SbSe2 (space group C2/m, No. 12), P replacing Se (P(Se)), growth conditions most conducive to defect formation
functional: ML-r2SCAN+rVV10 with HSE06 band edges
remark: further charges may be stable
formation energy with Fermi level in mid gap: 0.95 eV

BiRhSe (space group P213), Na on Se's site, in the growth that favours it most
functional: ML-r2SCAN with HSE06 band edges
remark: further charges may be stable
formation energy with Fermi level in mid gap: 2.02 eV

Y4As2Se3 (space group Cc, No. 9), N replacing Se (N(Se))
functional: an ML model of the study of a defect (r2SCAN, against HSE06's band edges)
remark: further charges may be stable
defect's formation energy in mid-gap, under the growth that favours it: 1.30 eV

Ca2ZnO3 (space group Cmc21), interstitial H, in the growth that favours it most
functional: ML-r2SCAN with HSE06 band edges
remark: further charges may be stable
formation energy with Fermi level in mid gap: 0.46 eV

CdCu2GeTe2S2 (space group C2, No. 5), Sb replacing Ge (Sb(Ge)), growth conditions most conducive to defect formation
functional: ML-r2SCAN with HSE06 band edges
remark: further charges may be stable
formation energy with Fermi level in mid gap: 1.15 eV

arsenic triselenide (space group R-3m, No. 166), vacant Se site (Va(Se)), growth conditions most conducive to defect formation
functional: ML-r2SCAN+rVV10 with HSE06 band edges
remark: further charges may be stable
formation energy with Fermi level in mid gap: 0.72 eV

Ti3ZrHf2S8O4 (space group C2/c, No. 15), vacant O site (Va(O)), growth conditions most conducive to defect formation
functional: ML-r2SCAN with HSE06 band edges
remark: further charges may be stable
formation energy with Fermi level in mid gap: 0.61 eV

Au3AsS4 (space group Pmn21, No. 31), vacant Au site (Va(Au)), growth conditions most conducive to defect formation
functional: ML-r2SCAN with HSE06 band edges
remark: further charges may be stable
formation energy with Fermi level in mid gap: 0.31 eV

rubidium cadmium bromide (space group Pnma, No. 62), Te replacing Br (Te(Br))
functional: an ML model of the study of a defect (r2SCAN+rVV10, against HSE06's band edges)
remark: further charges may be stable
defect's formation energy in mid-gap, under the growth that favours it: 0.97 eV

barium yttrium oxide (space group Pnma, No. 62), Cl replacing O (Cl(O)), growth conditions most conducive to defect formation
functional: ML-r2SCAN with HSE06 band edges
remark: further charges may be stable
formation energy with Fermi level in mid gap: 0.67 eV

AgSrSeF (space group P4/nmm, No. 129), O replacing F (O(F))
functional: an ML model of the study of a defect (r2SCAN+rVV10, against HSE06's band edges)
remark: further charges may be stable
defect's formation energy in mid-gap, under the growth that favours it: 0.38 eV

silicon disulfide (space group P21/c, No. 14), F replacing S (F(S)), growth conditions most conducive to defect formation
functional: ML-r2SCAN+rVV10 with HSE06 band edges
remark: further charges may be stable
formation energy with Fermi level in mid gap: 1.61 eV